Machine-learning estimates, not calculations

BeO (P63mc), interstitial Ga in charge state 0, wurtzite by surrogate r2SCAN -> long-range migration barrier 1.05 eV
alpha-Al2O3 (R-3c), Cu_Al substitutional defect in the first coordination shell of Na at an interstitial site by ML-estimated HSE06 -> binding energy for Cu_Al(+1) + Na_i(+1) → Cu_Al–Na_i(+2) 0.04 eV